These calculated values have been blurred a little, so none is exact

We ran approximate HSE06 on the Ti_Si-V_C pair in 4H-SiC and found that its E(+1/0) − E_VBM is 1.1 eV.
When the H_i defect directly beside the Hf monovacancy in hafnon, HfSiO4 is calculated with approximate HSE06 (remark: the host may rearrange around v_Hf–H_i(+2); the host may rearrange around v_Hf–H_i(+1)), the +2/+1 ionization level above the VBM is 0.9 eV.
When the nearest-neighbour pair of substitutional Ta on the Hf site and Si on the Hf sublattice in polar orthorhombic HfO2 is calculated with approximate HSE06, the E(+1/-1) − E_VBM is 4.5 eV.